A fitted model's guesses for possibly hypothetical materials (not calculations):

[ML-r²SCAN+rVV10] amorphous Zn47Ga30In23 oxide (remark: a learned potential made the glass): ΔE_form = -1.75 eV atom⁻¹